# Values estimated by a neural network for materials that may not exist (not simulated directly)

trigonal magnesium bromide (MgBr2) (P-3m1, trigonal), (0001) face, from the bulk band edges
functional: ML-r²SCAN+rVV10
E_vac − E_VBM: 7.6 eV

Sr3P6O6N8 (P-3), (2-1-11) surface, from the bulk band edges
functional: ML-r2SCAN
E_vac − E_VBM: 6.2 eV

MgWTeO6 (P21212), (001) surface, from the bulk band edges
functional: ML-HSE06
E_vac − E_VBM: 8.8 eV

(0001) rhombohedral SiSSe3 surface (R-3, rhombohedral), from the bulk band edges
functional: ML-HSE06
E_vac − E_VBM: 6.0 eV

DyNb3O9 (P21), (001) surface, from the bulk band edges
functional: ML-HSE06
remark: 4f levels left out
E_vac − E_VBM: 8.4 eV

(12-30) wadeite-type ZrRb2Si3O9 surface, from the bulk band edges
functional: ML-HSE06
E_vac − E_VBM: 7.8 eV

(2-1-14) trigonal Sn3Li2Ge6Se3S12 surface (P-31c, trigonal), from the bulk band edges
functional: ML-HSE06
E_vac − E_VBM: 5.6 eV

(0 1 0) orthorhombic VAg2LiS4 surface (Pmn21, orthorhombic), from the bulk band edges
functional: ML-r²SCAN+rVV10
E_vac − E_VBM: 5.9 eV